Approximate values: calculated results with some random noise added.

Next is a Si–Al defect pair (Si(C)–Al(Si)) in 4H-carborundum (remark: Al_Si–Si_C(+5) may not be converged; Al_Si–Si_C(+4) may not be converged), where approximate DFT-HSE06 puts the transition level below conduction band (+5/+4) at 2.4 eV.
The table lists the approximate r2SCAN with HSE06 band edges hole barrier for a TaRu contact to ZnS(001) (remark: this method failed its lab check) as about 2.86 eV.
Our approximate DFT-HSE06 estimate of the valence band offset (AlAs less GaAs) for the interface between AlAs and the GaAs(001) substrate is about -0.44 eV.
In the approximate DFT-r2SCAN description of substitutional Al on Ge or Si sites at the Si0.75Ge0.25/Si(001) interface (incorporated dose: 0.84x10^14 at/cm2) (remark: the alloy is an ordered stand-in), the segregation energy (from the interior of Si) is -0.12 eV.
Evaluating the metastable transition level above valence band (+2/+1) for a H–O defect pair (H(i)–O(N)) in wurtzite aluminium nitride (P6_3mc) with approximate DFT-r2SCAN gives 2.32 eV.
Turning to vacancy-mediated S diffusion on the O sublattice in tetragonal strontium titanium oxide (I4/mcm, 2+ charge state), the approximate DFT-r2SCAN top of the highest hop in which the guest moves amounts to 1.08 eV.
Question: For substitutional Mg on Ge or Si sites at the Si0.5Ge0.5/Si(001) interface (incorporated dose: 0.84x10^14 at/cm2) (remark: the alloy is an ordered stand-in), what is the segregation energy (from the interior of Si) in approximate DFT-r2SCAN? Answer: about -0.5 eV.
For a system consisting of the Cd-for-Al or Cd-for-Ga substitution at the heterointerface of Al0.25Ga0.75N on (0001)-oriented GaN (incorporated dose: 2.85x10^14 at/cm2), the approximate DFT-HSE06 segregation energy (from the interior of GaN) is about 0.0 eV.
